A palladium-on-platinum antisite defect in tetragonal Pt$_4$PdS$_5$ [#131] was studied in ML-DFT-HSE06 (remark: further charges may be stable), where its charge-state transition level (+/0) referenced to the VBM equals 0.15 eV.
Sr8MoW3O16 [C2/c] was studied in ML-DFT-HSE06, where its formation energy per atom equals -2.56 eV atom⁻¹.
a film of a-B$_{0.5}$Al$_{0.5}$O$_{1.29}$N$_{0.14}$ on 4H-SiC was studied in ML-r2SCAN with hybrid band edges (remark: a learned potential made the glass; this method failed a lab check), where its conduction band lineup (B$_{0.5}$Al$_{0.5}$O$_{1.29}$N$_{0.14}$ measured from 4H-SiC) equals 1.93 eV.
Ba3Ca7Co2Ge3O9 [P1] was studied in ML-DFT-r2SCAN, where its bulk modulus K equals 74 GPa.